Surrogate-model predictions for possibly hypothetical materials (not calculations)

Calculations on H-doped Al at 650 K with ML-DFT (r2SCAN) yield a free energy change per solute atom on segregation from the bulk to grain boundaries of -0.19 eV.
With ML-DFT (r2SCAN), we obtain for Zr-doped Ru at 500 K a free energy change per solute atom on segregation from the bulk to grain boundaries of -0.66 eV.